Within ML-r2SCAN with HSE06's shift, amorphous C92Ba8 oxide (remark: a learned potential made the glass; this method failed a lab check) is found to have a predicted optical band gap Eg from the Tauc plot of 6.1 eV. Within ML-r2SCAN+rVV10, single-layer WSSe (S side down) supported on Zn(10-10) is found to have a work per unit area to rigidly separate the interface of 0.4 J m-2. Substitutional vanadium on the Y site in Sc3YO6 [Ia-3] was studied in ML-HSE06 hybrid DFT (remark: further charges may be stable), where its (1+/0) donor level above the valence band equals 2.6 eV. Within ML-HSE06 + spin-orbit coupling, the In0.4375Al0.375Ga0.1875As/AlAsP (P fraction 0.625) heterojunction (substrate: InP(001)) (remark: this method failed a lab check) is found to have a valence band discontinuity ΔEv (positive if higher in In0.4375Al0.375Ga0.1875As) of 0.3 eV. Substitutional Al on the H site (Al_H) in C17H16N2O [P1] was studied in ML-r2SCAN with HSE06 band edges (remark: further charges may be stable), where its (1+/0) donor level above the valence band equals 1.4 eV. Within ML-r2SCAN with HSE06 band edges, the GaN(0001)–PtGa2 interface (remark: this method failed a lab check) is found to have a φBn of 1.1 eV. Within ML-r2SCAN meta-GGA, Zn8GePt3O16 [P2/c] (at 300 K) is found to have a κ_lat without phonon-isotope scattering of 10 W/mK. IrY6Te5 [C2/m] was studied in ML-r2SCAN+rVV10, where its ΔEf equals -1.5 eV per atom. A vacancy on the F sublattice (V_F) in cuspidine-type Sr4Si2O7F2 was studied in ML-r2SCAN with HSE06 band edges (remark: further charges may be stable), where its (0/1−) acceptor level above the valence band equals 5.8 eV. GeSO3·3H2O [P2_1/c] was studied in ML-r2SCAN+U+rVV10, where its shear modulus G equals 15 GPa. Within an ML model of a learned potential, a-Ga10Si19Sb11Te43S17 is found to have a volumetric mass density of 4.3 g/cm³. Zn2LuLiTe4 [R3m] was studied in ML-r2SCAN+rVV10, where its electron band mass equals 0.5 m₀. TiTe4 [P4/mcc] was studied in ML-r2SCAN meta-GGA, where its resistivity ρ at 300 K equals 92 uOhm cm. the AlCo3Ni2Na2O12 (31-2) surface [C2/m] was studied in ML-r2SCAN meta-GGA, where its ionization energy equals 5.4 eV. Mg16CoAl12 [Cm] was studied in ML-r2SCAN meta-GGA, where its plasma energy ħω_p equals 3.3 eV. CoY6Te5 [P-62m] was studied in ML-r2SCAN meta-GGA, where its shear modulus G equals 35 GPa.